# ML estimates for possibly hypothetical materials (not simulated directly)

At the ML-DFT-HSE06 level, RbPH (P1, triclinic) shows a predicted band gap of 2.75 eV.
At the ML-DFT-HSE06 level, PbHf15O32 (I-42d, tetragonal) shows a predicted band gap of 4.18 eV.
According to ML-DFT-HSE06, CaGaP (Cmcm) has a predicted band gap of 0.00 eV.
According to ML-DFT-HSE06, PuI2F (R3m, rhombohedral) has a predicted band gap of 2.42 eV.